Approximate values from a learned model for known or invented materials (not calculations)

When melt-quenched amorphous Si–Sb–Se (8 at.% Si, 67 at.% Sb and 25 at.% Se) is calculated with ML-r2SCAN+D3 (remark: a learned potential made the glass), the estimated electronic band gap ignoring tail states is 1.07 eV.
When melt-quenched amorphous YSiMgOx (Y:Si:Mg = 45:44:11) is calculated with ML-DFT (r2SCAN) (remark: a learned potential made the glass), the estimated energy gap including band tails is 4.56 eV.
We ran ML-hybrid DFT (HSE06) on melt-quenched amorphous Ga–Sb–Se–S (6 at.% Ga, 23 at.% Sb, 59 at.% Se and 12 at.% S) (remark: a learned potential made the glass) and found that its estimated electronic band gap ignoring tail states is 1.63 eV.
When melt-quenched amorphous As–Se–S (33 at.% As, 46 at.% Se and 21 at.% S) is calculated with ML-r2SCAN+D3 (remark: a learned potential made the glass), the estimated electronic band gap ignoring tail states is 1.80 eV.